Estimates for ideal, clean interfaces

cubic calcium sulfide (100) on a cubic barium stannate (110) substrate by ML-r2SCAN+rVV10 => work of separation 0.93 J/m²
orthorhombic vanadium monoboride (111) on a tetragonal titanium diantimonide (101) substrate by ML-r2SCAN+rVV10 => work of separation 2.57 J/m²